These calculated values have been blurred a little, so none is exact

With approximate HSE06, we obtain for zinc replacing a copper atom in cuprite Cu2O a +1/0 thermodynamic level below the CBM of 0.41 eV.

Calculations on boron on the nitrogen site next to substitutional carbon on the nitrogen sublattice in h-BN in P63/mmc with approximate HSE06 yield a distance of the -1/-2 level below the conduction band of 1.04 eV.

With approximate HSE06, we obtain for La on Hf's site in Hf0.5Zr0.5O2 in hafnia's polar orthorhombic form, with Hf and Zr in alternate (001) planes a 0/-1 thermodynamic level below the CBM of 4.57 eV.

Calculations on F on the O site next to P at a Si site in orthorhombic Si2N2O with approximate HSE06 yield a +2/+1 level below the conduction band minimum of 5 eV.

Calculations on a nearest-neighbor pair of the selenium vacancy and chlorine replacing a selenium atom in cubic ZnSe with approximate HSE06 (remark: the host may rearrange around Cl_Se–v_Se(+1)) yield a +3/+1 transition level relative to the CBM (downward) of 1.28 eV.

With approximate HSE06, we obtain for a nearest-neighbor pair of a hydrogen atom at an interstitial site and a hydrogen interstitial in InGaZnO4 in P2/m (an ordered alloy) (remark: at or just beyond a band edge in HSE06) a CBM-referenced depth of ε(+2/0) of -0.39 eV.

Calculations on Na substituting for Zn and N occupying one O site side by side in wurtzite ZnO with approximate HSE06 (remark: N_O–Na_Zn(+4) may not be converged) yield a charge transition level (+4/+2) below the conduction band minimum of 1.38 eV.

With approximate HSE06, we obtain for the O_As-V_As complex in zinc-blende AlAs (remark: the host may rearrange around O_As–v_As(-1); O_As–v_As(-2) can rearrange into a lower defect; O_As–v_As can rearrange into a lower defect; at or just beyond a band edge in HSE06) an energy of the -1/-2 transition below the conduction band bottom of -0.34 eV.

Calculations on S on the O site paired with an O atom at an interstitial site in α-quartz SiO2 in P3221 with approximate HSE06 (remark: S_O–O_i(+2) has rearranged away from the named sites; the host may rearrange around S_O–O_i(+2)) yield a +2/+1 transition level relative to the CBM (downward) of 6.32 eV.

Calculations on the Ge_C-C_i pair in diamond with approximate HSE06 (remark: Ge_C–C_i(-2) may not be converged) yield a -1/-2 transition level relative to the CBM (downward) of 0.22 eV.

Calculations on the first-neighbour pair formed by a vacancy on the Cd sublattice and I occupying one Te site in zinc-blende CdTe with approximate HSE06 yield a transition level below conduction band (+1/-1) of 1.13 eV.

Calculations on N substituting for O adjacent to Mg occupying one Al site in rhombohedral LaAlO3 in R-3c with approximate HSE06 yield a -1/-2 transition level relative to the CBM (downward) of 3.2 eV.